Estimated by a model fitted to DFT

- LaCu2 (0001)/TaS2 (0001) interface: estimated r2SCAN+rVV10 separation work 2.4 J m⁻²
- TiAl (001)/Sb (0001) interface: estimated r2SCAN+rVV10 separation work 2.3 J m⁻²
- YbSi2 (11-20)/NiAl (110) interface: estimated r2SCAN+rVV10 separation work 2.2 J m⁻²
- KLaTe2 (0001)/cubic GeTe (111) interface: estimated r2SCAN+rVV10 separation work 0.4 J m⁻²
- Fe3Si (111)/Ho (10-11) interface: estimated r2SCAN+rVV10 separation work 3.6 J m⁻²
- Ta2GaC (0001)/ZrNi3 (10-10) interface: estimated r2SCAN+rVV10 separation work 5.4 J m⁻²
- Pnma Sn2S3(001) on P42/mnm SnO2(110): estimated r2SCAN+rVV10 separation work 0.5 J m⁻²
- KPrO2 (10-14)/RuSi (100) interface: estimated r2SCAN+rVV10 separation work 1 J m⁻²
- Ca (110)/Na2HgO2 (110) interface: estimated r2SCAN+rVV10 (remark: this method failed a lab check: work of separation) separation work 1.9 J m⁻²
- Sr (10-10)/NdPO4 (001) interface: estimated r2SCAN+rVV10 (remark: this method failed a lab check: work of separation) separation work 1.2 J m⁻²
- R-3m KYS2(0001) on P-3m1 La2O2S(0001): estimated r2SCAN+rVV10 separation work 0.3 J m⁻²
- MoB2 (01−12) (rhombohedral MoB2 type) covered by Ca (001): estimated r2SCAN+rVV10 (remark: this method has passed no lab check, and failed one on pairs that react) ideal work of separation (W_sep) 2.4 J m⁻²
- P63/mcm Mn5Ge3(10-10) on P63mc CdSe(11-20): estimated r2SCAN+rVV10 (remark: this method failed a lab check: work of separation) separation work 0.9 J m⁻²
- Cu2CdGeTe4 (001)/Ba5Sb4 (201) interface: estimated r2SCAN+rVV10 separation work 1 J m⁻²
- VIr3 (110)/KF (100) interface: estimated r2SCAN+rVV10 (remark: this method failed a lab check: work of separation) separation work 0.8 J m⁻²
- Ta2N (10-10)/Fe4N (110) interface: estimated r2SCAN+rVV10 separation work 4.2 J m⁻²
- TbAs (100)/Ni3P (110) interface: estimated r2SCAN+rVV10 separation work 1.8 J m⁻²
- W(110) on C(111) (diamond structure): estimated r2SCAN+rVV10 (remark: this method failed its lab check) ideal work of separation (W_sep) 3 J m⁻²
- P42/mnm V8N(110) on P21/m HfS3(001): estimated r2SCAN+rVV10 (remark: this method failed a lab check: work of separation) separation work 3.9 J m⁻²
- Fd-3m LaRh2(111) on Pm-3m YMg(110): estimated r2SCAN+rVV10 separation work 2.4 J m⁻²
- FeP2 (001)/CaCN2 (11-20) interface: estimated r2SCAN+rVV10 separation work 1 J m⁻²
- Ni3Se2 (10-11)/YCuO2 (11-22) interface: estimated r2SCAN+rVV10 (remark: this method failed a lab check: work of separation) separation work 0.9 J m⁻²
- Cr3C2 (001)/GaAs (110) interface: estimated r2SCAN+rVV10 (remark: this method failed a lab check: work of separation) separation work 2.7 J m⁻²
- R32 Ni3Se2(10-11) on Imm2 SrSi6N8(100): estimated r2SCAN+rVV10 (remark: this method failed a lab check: work of separation) separation work 1.1 J m⁻²
- I4/mmm TaNi2(001) on P21/c As2S3(010): estimated r2SCAN+rVV10 (remark: this method failed a lab check: work of separation) separation work 2.4 J m⁻²
- P63/mmc Hf(0001) on P4/nmm NdOCl(001): estimated r2SCAN+rVV10 (remark: this method failed a lab check: work of separation) separation work 0.9 J m⁻²
- Bi2Ru2O7 (100)/TiSi (110) interface: estimated r2SCAN+rVV10 separation work 2.5 J m⁻²
- Li2CO3 (001) (zabuyelite type) covered by Cd (0001): estimated r2SCAN+rVV10 (remark: this method failed a lab check: a work of adhesion's change between two substrates) ideal work of separation (W_sep) 0.4 J m⁻²
- Ti2O (10-10)/CaCO3 (0001) interface: estimated r2SCAN+rVV10 (remark: this method failed a lab check: work of separation) separation work 1.6 J m⁻²
- NiSi3P4 (100)/SiO2 (100) (P41212) interface: estimated r2SCAN+rVV10 separation work 1.6 J m⁻²
- BiOF (001)/AlInAs2 (001) [zincblende (100)] interface: estimated r2SCAN+rVV10 separation work 0.4 J m⁻²
- Ta3B2 (100)/SiC (110) (F-43m) interface: estimated r2SCAN+rVV10 (remark: this method failed a lab check: work of separation) separation work 3.8 J m⁻²